Estimated by a model fitted to DFT

estimated HSE06 gives the nearest-neighbour configuration of the Li_i defect and a single Fe interstitial in monoclinic HfO2 a binding energy of the +3 complex of -0.23 eV.
surrogate HSE06 gives the Be-on-Si substitution with a single As atom replacing C as its nearest neighbour in 4H-SiC (remark: shallow levels aren't counted) a +1/0 level relative to the VBM of 0.24 eV.